Estimates from a network trained on simulations for known or invented materials:

ML-PBEsol gives orthorhombic SmYbGa2 (#63) (remark: 4f levels left out) an estimated bandgap energy of 0.00 eV.

ML-r2SCAN+rVV10 gives YIn3Te6 (P21/m) an estimated bandgap energy of 0.06 eV.